Machine-learning estimates, not calculations

Calculations on F-43m BeTe(110) on I41/a SrAu2O4(110) with surrogate r2SCAN+rVV10 yield a work of separation of 2.2 J/m².

With surrogate r2SCAN+rVV10, we obtain for P41212 TeO2(101) on I41/amd LuPO4(110) a work of separation of 0.5 J/m².